ML estimates

We ran ML-r2SCAN+rVV10 on amorphous Hf65N18W17 at 2.272 g/cm³ (remark: a learned potential made the glass) and found that its bond length averaged over all bonds is 2.52 Å.
When a-Hf-In-O-N (cation ratio Hf:In = 97:3, N/(N+O) = 0.33) is calculated with ML-r2SCAN+rVV10 (remark: a learned potential made the glass), the bond length averaged over all bonds is 2.13 Å.
When amorphous Al62La23Ca15 oxynitride with 55% N is calculated with ML-r2SCAN+rVV10 (remark: a learned potential made the glass), the bond length averaged over all bonds is 2.17 Å.
When a-BaTaGeOx (Ba:Ta:Ge = 61:30:9) is calculated with ML-r2SCAN+rVV10 (remark: a learned potential made the glass), the bond length averaged over all bonds is 2.49 Å.
When a-SnZrNbOx (Sn:Zr:Nb = 65:20:15) is calculated with ML-r2SCAN+rVV10 (remark: a learned potential made the glass), the bond length averaged over all bonds is 2.07 Å.
We ran ML-r2SCAN+rVV10 on a-Al–Si–O–H (9 at.% Al, 74 at.% Si, 3 at.% O and 14 at.% H, 2.481 g/cm3) (remark: a learned potential made the glass) and found that its bond length averaged over all bonds is 2.28 Å.
When amorphous yttrium hafnium oxide (Hf/(Y+Hf) = 0.12) is calculated with ML-r2SCAN+rVV10 (remark: a learned potential made the glass), the bond length averaged over all bonds is 2.26 Å.
We ran ML-r2SCAN+rVV10 on a-Ge–Sb–Te–Se (15 at.% Ge, 42 at.% Sb, 21 at.% Te and 22 at.% Se) (remark: a learned potential made the glass) and found that its bond length averaged over all bonds is 2.74 Å.